Estimates for ideal, clean interfaces

Calculations on C2/m Ta2Te3 (20-1) on a R-3m NaYS2 (0001) substrate with estimated r2SCAN+rVV10 (remark: this method failed a lab check: work of separation) yield a work of separation of 0.3 J/m².
Calculations on P6/mmm NbAu2 (10-10) on a Pm-3m ScRh3 (111) substrate with estimated r2SCAN+rVV10 yield a work of separation of 5.2 J/m².
With estimated r2SCAN+rVV10, we obtain for Fm-3m YP (100) on a Pna2_1 BiInO3 (110) substrate (remark: this method failed a lab check: work of separation) a work of separation of 1.1 J/m².
Calculations on La (111) bonded to Ta2C (01−11) with estimated r2SCAN+rVV10 (remark: this method has passed no lab check, and failed one on pairs that react) yield a work of separation of 2.6 J/m².
With estimated r2SCAN+rVV10, we obtain for Im-3m Na(110) on I4/mcm Hf2Ge(112) a work of separation of 1.2 J/m².
Calculations on Au (001) bonded to TiO2-terminated BaTiO3 (001) with estimated r2SCAN+rVV10 (remark: this method failed a lab check: a work of adhesion's change between two substrates) yield a work of separation of 1 J/m².
With estimated r2SCAN+rVV10, we obtain for P6_3/mmc Re (0001) on a P-62m Pd2Si (10-10) substrate a work of separation of 3.9 J/m².
With estimated r2SCAN+rVV10, we obtain for Pm-3m VTc (111) on a Pm-3m LaMg (111) substrate a work of separation of 3.2 J/m².
With estimated r2SCAN+rVV10, we obtain for Pm-3n W (100) on a Fd-3m MgCu2 (100) substrate a work of separation of 4.5 J/m².
With estimated r2SCAN+rVV10, we obtain for I4/mmm TiGa3 (001) on a P6_3/mmc ZrNi3 (10-11) substrate a work of separation of 4.3 J/m².
With estimated r2SCAN+rVV10, we obtain for P6_3/mmc Zn (0001) on an I-4 Ni3P (100) substrate a work of separation of 2.5 J/m².
Calculations on I4/mmm Rb2CaH4 (001) on a F-43m BAs (110) substrate with estimated r2SCAN+rVV10 yield a work of separation of 0.3 J/m².
Calculations on Pm-3m SrMg (110) on an I4/mmm Ca4As2O (101) substrate with estimated r2SCAN+rVV10 (remark: this method failed a lab check: work of separation) yield a work of separation of 0.8 J/m².
Calculations on P6/mmm NbB2 (10-11) on a P2_12_12_1 Ag2SiO3 (011) substrate with estimated r2SCAN+rVV10 (remark: this method failed a lab check: work of separation) yield a work of separation of 2 J/m².
With estimated r2SCAN+rVV10, we obtain for F-43m TiPtGe (100) on a P-43m Cu3TaTe4 (100) substrate a work of separation of 1.7 J/m².
Calculations on Fd-3m LiGa(111) on Fm-3m Na2O(111) with estimated r2SCAN+rVV10 (remark: this method failed a lab check: work of separation) yield a work of separation of 0.9 J/m².